# Predictions of a model fitted to DFT for materials that may not exist

Q: What does ML-r2SCAN+rVV10 give for the CdCl2 (0001)/WO3 (001) interface (remark: this method failed a lab check)?
A: The interfacial work of separation is 0.1 J m-2.

Task: estimate the ML-r2SCAN+rVV10 result for the In (101)/Pt (111) interface, lattice match 4 (remark: this method failed a lab check).
Answer: interfacial work of separation 3.1 J m-2

Q: What does ML-r2SCAN+rVV10 give for the WC (10-11)/Ni3Sn4 (001) interface (remark: this method failed a lab check)?
A: The interfacial work of separation is 3.1 J m-2.

Task: estimate the ML-r2SCAN+rVV10 result for Fm-3m PbSe(110) on Amm2 La4O4Se3(110) (remark: this method failed a lab check).
Answer: interfacial work of separation 0.7 J m-2

Q: What does ML-r2SCAN+rVV10 give for Fm-3m NaCl(110) on Pmc21 InGaN2(010) [wurtzite (10-10)] (remark: this method failed a lab check)?
A: The interfacial work of separation is 0.8 J m-2.

Task: estimate the ML-r2SCAN+rVV10 result for the LiBr (100)/Fe2B (001) interface (remark: this method failed a lab check).
Answer: interfacial work of separation 0.8 J m-2

Task: estimate the ML-r2SCAN+rVV10 result for I4/mmm La2BiO2(103) on Fm-3m Co2FeAl(100) (remark: this method failed a lab check).
Answer: interfacial work of separation 2.1 J m-2

Q: What does ML-r2SCAN+rVV10 give for the Rh (100)/hexagonal CuAlO2 (10-10) interface (remark: this method failed a lab check)?
A: The interfacial work of separation is 1.5 J m-2.

Task: estimate the ML-r2SCAN+rVV10 result for the V3Si (100)/Fe (100) interface (remark: this method failed a lab check).
Answer: interfacial work of separation 4.8 J m-2

Task: estimate the ML-r2SCAN+rVV10 result for the Cr2AlC (0001)/Y2Ge2O7 (001) interface (remark: this method failed a lab check).
Answer: interfacial work of separation 2.1 J m-2

Task: estimate the ML-r2SCAN+rVV10 result for the GaPO4 (0001)/AgLaOS (001) interface (remark: this method failed a lab check).
Answer: interfacial work of separation 1.6 J m-2

Task: estimate the ML-r2SCAN+rVV10 result for Fm-3m CaO(100) on P21/c ZrO2(11-1), fit 2 (remark: this method failed a lab check).
Answer: interfacial work of separation 1.0 J m-2

Q: What does ML-r2SCAN+rVV10 give for the Hf3Te2 (001)/SrCuAs (11-20) interface (remark: this method failed a lab check)?
A: The interfacial work of separation is 0.6 J m-2.

Q: What does ML-r2SCAN+rVV10 give for P4/nmm LaOF(101) on Pnma MoO3(100) (remark: this method failed a lab check)?
A: The interfacial work of separation is 0.4 J m-2.

Q: What does ML-r2SCAN+rVV10 give for Pnna GeAsSe(001) on I41/amd TiO2(112) (remark: this method failed a lab check)?
A: The interfacial work of separation is 0.3 J m-2.

Task: estimate the ML-r2SCAN+rVV10 result for the AgInS2 (101)/SnO2 (100) interface, lattice match 2 (remark: this method failed a lab check).
Answer: interfacial work of separation 0.7 J m-2

Q: What does ML-r2SCAN+rVV10 give for the rhombohedral Al2O3 (01-12)/La2O2S (0001) interface (remark: this method failed a lab check)?
A: The interfacial work of separation is 1.5 J m-2.

Q: What does ML-r2SCAN+rVV10 give for the PrOBr (001)/Gd2O3 (110) interface (remark: this method failed a lab check)?
A: The interfacial work of separation is 0.3 J m-2.

Q: What does ML-r2SCAN+rVV10 give for the bcc W (110)/Ti3Al (10-10) interface (remark: this method failed a lab check)?
A: The interfacial work of separation is 5.1 J m-2.

Task: estimate the ML-r2SCAN+rVV10 result for the PbTe (100)/SiC (110) [F-43m] interface (remark: this method failed a lab check).
Answer: interfacial work of separation 1.2 J m-2

Q: What does ML-r2SCAN+rVV10 give for P-6m2 TaN(10-10) on P4mm BaTiO3(100) (remark: this method failed a lab check)?
A: The interfacial work of separation is 1.5 J m-2.

Task: estimate the ML-r2SCAN+rVV10 result for the K3P (10-10)/CuBS2 (101) interface (remark: this method failed a lab check).
Answer: interfacial work of separation 1.0 J m-2

Task: estimate the ML-r2SCAN+rVV10 result for the NaBr (100)/BP (111)B interface (remark: this method failed a lab check).
Answer: interfacial work of separation 0.3 J m-2

Q: What does ML-r2SCAN+rVV10 give for Fm-3m Au(111) on Fddd TiGe2(001), fit 2 (remark: this method failed a lab check)?
A: The interfacial work of separation is 2.5 J m-2.

Q: What does ML-r2SCAN+rVV10 give for the Pt (100)/AgAlSe2 (103) interface (remark: this method failed a lab check)?
A: The interfacial work of separation is 2.4 J m-2.

Q: What does ML-r2SCAN+rVV10 give for the Na (100)/Au2O3 (110) interface, lattice match 2 (remark: this method failed a lab check)?
A: The interfacial work of separation is 3.7 J m-2.

Task: estimate the ML-r2SCAN+rVV10 result for the GaSb (110)/Ge (100) interface, lattice match 3 (remark: this method failed a lab check).
Answer: interfacial work of separation 1.2 J m-2

Q: What does ML-r2SCAN+rVV10 give for the LiF (100)/Al2TiO5 (010) interface (remark: this method failed a lab check)?
A: The interfacial work of separation is 0.5 J m-2.

Task: estimate the ML-r2SCAN+rVV10 result for the Fe3Al2Si3 (001)/cubic ZrO2 (111) interface (remark: this method failed a lab check).
Answer: interfacial work of separation 1.6 J m-2

Task: estimate the ML-r2SCAN+rVV10 result for the Ga (100)/Si2N2O (100) interface (remark: this method failed a lab check).
Answer: interfacial work of separation 2.1 J m-2

Q: What does ML-r2SCAN+rVV10 give for I4/m XeIF7(001) on F-43m AlAs(100) (remark: this method failed a lab check)?
A: The interfacial work of separation is 2.7 J m-2.

Task: estimate the ML-r2SCAN+rVV10 result for P63/mcm Zr5Ge3(10-10) on Pm-3m CuAu3(100) (remark: this method failed a lab check).
Answer: interfacial work of separation 3.8 J m-2